GdSi–3C-SiC(110) interface; ML-DFT (r2SCAN); γ_int 2.12 J m⁻²
SnP3–GaAs(110) interface; ML-DFT (r2SCAN); γ_int 0.65 J m⁻²
Ti2In5–Ge(110) interface; ML-DFT (r2SCAN); γ_int 0.71 J m⁻²
Sc5Si3 on Si(110), with segregated Pd; ML-DFT (r2SCAN); γ_int 0.19 J m⁻²
V2AlC–Si(001) interface; ML-DFT (r2SCAN); γ_int 0.80 J m⁻²
ScSe–InAlAs2(001) interface; ML-DFT (r2SCAN); γ_int 0.04 J m⁻²
YAu–Ge(110) interface; ML-DFT (r2SCAN); γ_int -0.16 J m⁻²
NiB on AlSb(110); ML-DFT (r2SCAN); γ_int 0.60 J m⁻²